Output of a DFT surrogate for real and hypothetical materials.

We ran ML-r²SCAN+rVV10 on Al0.5W0.31Na0.19O1.77 glass (remark: a learned potential made the glass) and found that its Young's modulus is 61 GPa. When Al0.47Y0.35P0.18O1.68 glass is calculated with ML-r²SCAN+rVV10 (remark: a learned potential made the glass), the Young's modulus is 107 GPa. When glassy Ca0.64Bi0.28Al0.08 is calculated with ML-r2SCAN (remark: a learned potential made the glass; the modulus is about 15% above a fully relaxed glass's), the Young's modulus is 28.6 GPa. When glassy Zr0.41Ti0.24B0.2Nb0.15 is calculated with ML-r2SCAN (remark: a learned potential made the glass; the modulus is about 15% above a fully relaxed glass's), the Young's modulus is 100 GPa. When S0.38Te0.37Ge0.25 glass is calculated with ML-r²SCAN+rVV10 (remark: a learned potential made the glass), the Young's modulus is 18.1 GPa. When Si0.64Mg0.23P0.13O1.83 glass is calculated with ML-r²SCAN+rVV10 (remark: a learned potential made the glass), the Young's modulus is 69 GPa. We ran ML-r²SCAN+rVV10 on Si0.54Y0.31Al0.15O1.77 glass (remark: a learned potential made the glass) and found that its Young's modulus is 89 GPa. We ran ML-r²SCAN+rVV10 on amorphous Al83La17 oxynitride with 32% N (remark: a learned potential made the glass) and found that its Young's modulus is 146 GPa. When amorphous Cu39Fe22Ta31Nb8 is calculated with ML-r2SCAN (remark: a learned potential made the glass; the modulus is about 15% above a fully relaxed glass's), the Young's modulus is 122 GPa. We ran ML-r²SCAN+rVV10 on silicon boron oxynitride glass (Si0.51B0.49O1.149N0.404) (remark: a learned potential made the glass) and found that its Young's modulus is 70 GPa. When amorphous Sn41Ni37Hf22 oxide is calculated with ML-r²SCAN+rVV10 (remark: a learned potential made the glass), the Young's modulus is 128 GPa. When Se0.8Te0.13As0.07 glass is calculated with ML-r²SCAN+rVV10 (remark: a learned potential made the glass), the Young's modulus is 13.2 GPa. We ran ML-r²SCAN+rVV10 on amorphous Si5Te78S17 (remark: a learned potential made the glass) and found that its Young's modulus is 18.2 GPa. When glassy Ni0.7B0.19Ta0.11 is calculated with ML-r2SCAN (remark: a learned potential made the glass; the modulus is about 15% above a fully relaxed glass's), the Young's modulus is 148 GPa. We ran ML-r²SCAN+rVV10 on Si-C-N glass (28 at.% C and 15 at.% N, balance Si, ρ = 2.613 g/cm³) (remark: a learned potential made the glass) and found that its Young's modulus is 204 GPa. We ran ML-r²SCAN+rVV10 on Ta0.57Al0.3Ba0.13O2 glass (remark: a learned potential made the glass) and found that its Young's modulus is 87 GPa.